ML estimates (not simulated directly)

a-Si-Al-Mg-O (cation ratio Si:Al:Mg = 58:33:9)
functional: ML-r2SCAN meta-GGA
remark: a learned potential made the glass
estimated band gap E_g including band-tail states: 4.56 eV

RbMnF₃(110) with a Ta₂B(001) overlayer
functional: ML-r2SCAN+rVV10 with HSE06 band edges
remark: this method failed a lab check
n-type Schottky barrier height: 2.39 eV